Within ML-r²SCAN+rVV10 with HSE06 band edges, the cubic MnSe (100)/cubic Si (111) heterojunction, fit 4 is found to have a barrier height for holes going from MnSe to Si of -0.70 eV.
Within ML-r²SCAN+rVV10 with HSE06 band edges, the tetragonal PtS (101)/TiO2 (110) [P4_2/mnm] heterojunction is found to have a barrier height for holes going from PtS to TiO2 of 2.38 eV.
Within ML-r²SCAN+rVV10 with HSE06 band edges, the tetragonal MgGeP2 (100)/rhombohedral RbHoS2 (11-20) heterojunction (remark: 4f levels left out) is found to have a barrier height for holes going from MgGeP2 to RbHoS2 of 1.28 eV.
the hexagonal SrTa4O11 (10-12)/tetragonal Ga2AsP (100) [zincblende (110)] heterojunction was studied in ML-r²SCAN+rVV10 with HSE06 band edges, where its barrier height for holes going from SrTa4O11 to Ga2AsP equals -3.30 eV.
the cubic CaTe (100)/cubic TbNiSb (100) heterojunction was studied in ML-r²SCAN+rVV10 with HSE06 band edges (remark: 4f levels left out), where its barrier height for holes going from CaTe to TbNiSb equals -1.40 eV.
the rhombohedral CuInO2 (11-20)/orthorhombic TlI (010) heterojunction was studied in ML-r²SCAN+rVV10 with HSE06 band edges, where its barrier height for holes going from CuInO2 to TlI equals 0.22 eV.
Within ML-r²SCAN+rVV10 with HSE06 band edges, the orthorhombic PbZrO3 (100)/tetragonal KN3 (001) heterojunction is found to have a barrier height for holes going from PbZrO3 to KN3 of 1.13 eV.
the rhombohedral RbDyS2 (11-20)/tetragonal AgAlTe2 (101) heterojunction was studied in ML-r²SCAN+rVV10 with HSE06 band edges (remark: 4f levels left out), where its barrier height for holes going from RbDyS2 to AgAlTe2 equals -1.13 eV.
the tetragonal BiOF (001)/trigonal Ge2Sb2Te5 (0001) heterojunction was studied in ML-r²SCAN+rVV10 with HSE06 band edges, where its barrier height for holes going from BiOF to Ge2Sb2Te5 equals -2.85 eV.
the hexagonal Si3N4 (10-10)/cubic NiO (100) heterojunction was studied in ML-r²SCAN+rVV10 with HSE06 band edges, where its barrier height for holes going from Si3N4 to NiO equals 0.34 eV.
Within ML-r²SCAN+rVV10 with HSE06 band edges, the trigonal Er2O2Se (01-11)/trigonal Si3N4 (10-10) heterojunction (remark: 4f levels left out) is found to have a barrier height for holes going from Er2O2Se to Si3N4 of 0.78 eV.
Within ML-r²SCAN+rVV10 with HSE06 band edges, the tetragonal Ba2OTe (001)/cubic Ge (110) heterojunction, fit 2 is found to have a barrier height for holes going from Ba2OTe to Ge of -1.24 eV.
Within ML-r²SCAN+rVV10 with HSE06 band edges, the monoclinic B4C (010)/monoclinic Cu2SiSe3 (010) heterojunction, fit 2 is found to have a barrier height for holes going from B4C to Cu2SiSe3 of -1.05 eV.
the monoclinic BaO2H2 (001)/cubic ZnGa2O4 (110) heterojunction, fit 2 was studied in ML-r²SCAN+rVV10 with HSE06 band edges, where its barrier height for holes going from BaO2H2 to ZnGa2O4 equals 0.48 eV.
Within ML-r²SCAN+rVV10 with HSE06 band edges, the tetragonal Ba2SnO4 (001)/cubic PbTe (100) heterojunction is found to have a barrier height for holes going from Ba2SnO4 to PbTe of -1.99 eV.
the cubic K3OI (100)/rhombohedral RbLaS2 (10-14) heterojunction was studied in ML-r²SCAN+rVV10 with HSE06 band edges, where its barrier height for holes going from K3OI to RbLaS2 equals 0.30 eV.
Within ML-r²SCAN+rVV10 with HSE06 band edges, Pnma YF3(010) on R-3m KPrO2(10-14) (remark: 4f levels left out) is found to have a barrier height for holes going from YF3 to KPrO2 of -4.43 eV.
the orthorhombic BiGaO3 (100)/trigonal SiO2 (10-11) heterojunction, fit 2 was studied in ML-r²SCAN+rVV10 with HSE06 band edges, where its barrier height for holes going from BiGaO3 to SiO2 equals 1.98 eV.
I4/mmm Bi2O2Se(101) on R-3c Al2O3(0001) was studied in ML-r²SCAN+rVV10 with HSE06 band edges, where its barrier height for holes going from Bi2O2Se to Al2O3 equals 1.88 eV.
the cubic InP (111)B/tetragonal AlInAs2 (001) [zincblende (100)] heterojunction was studied in ML-r²SCAN+rVV10 with HSE06 band edges, where its barrier height for holes going from InP to AlInAs2 equals -0.11 eV.
Within ML-r²SCAN+rVV10 with HSE06 band edges, the cubic KBr (100)/cubic ZnTe (110) heterojunction is found to have a barrier height for holes going from KBr to ZnTe of -2.08 eV.
the cubic Ar (110)/tetragonal Sr4As2O (001) heterojunction was studied in ML-r²SCAN+rVV10 with HSE06 band edges, where its barrier height for holes going from Ar to Sr4As2O equals -7.23 eV.
Within ML-r²SCAN+rVV10 with HSE06 band edges, the tetragonal AgAuF4 (100)/orthorhombic Sc2Se3 (001) heterojunction, fit 2 is found to have a barrier height for holes going from AgAuF4 to Sc2Se3 of -1.64 eV.
the orthorhombic PbZrO3 (100)/orthorhombic K2S3 (100) heterojunction was studied in ML-r²SCAN+rVV10 with HSE06 band edges, where its barrier height for holes going from PbZrO3 to K2S3 equals -0.35 eV.